ML-r2SCAN+U gives Ca3 O12 V5 (space group C2/c) a bulk modulus of 132 GPa.
ML-r2SCAN+rVV10 predicts that Ag2 Bi4 Ca3 Hg4 P4 (space group P-6) has a bulk modulus of 49.9 GPa.
ML-r2SCAN with HSE06 band edges predicts that ZrN on Si(111), with segregated In (remark: this method failed a lab check) has an electron barrier of 0.51 eV.
ML-r2SCAN gives Au1 Ir2 La1 Ni1 (space group P4/nmm) a bulk modulus of 173 GPa.